Surrogate-model predictions

Task: estimate the ML-predicted r²SCAN+rVV10 result for Pt(001) on MoN(10−10) (δ-MoN structure) (remark: this method has passed no lab check, and failed one on pairs that react).
Answer: separation work 3.39 J/m2